Output of a DFT surrogate for possibly hypothetical materials

When SiRh (space group C2/m) is calculated with ML-r2SCAN+rVV10, the vibrational contribution to the free energy at 1000 K is -299 meV/atom.
We ran ML-r2SCAN meta-GGA on CaP2O4 (space group Cc) and found that its vibrational contribution to the free energy at 1000 K is -197 meV/atom.